Surrogate-model predictions

Task: estimate the estimated HSE06 result for substitutional Ta on the Hf site paired with Si substituting for O at nearest-neighbour distance in monoclinic HfO2 (remark: shallow levels aren't counted).
Answer: +3/+1 thermodynamic level below the CBM 3.1 eV

Q: What does surrogate HSE06 give for the Cl_Si-H_i complex in 3C-SiC (remark: shallow levels aren't counted)?
A: The +2/+1 level, VBM-referenced is 1.34 eV.